{"compound": "Ru(0001) coating on Ti2N(101)", "method": "ML-r2SCAN+rVV10", "remark": "this method failed a lab check", "work of separation (WoS) [J m-2]": 3.9}
{"compound": "Y2ZnGe2", "space_group": "P-62m", "system": "Zn and Y on each other's sites, charge: 0", "method": "ML-r²SCAN", "formation energy of a close antisite pair [eV]": 3.1}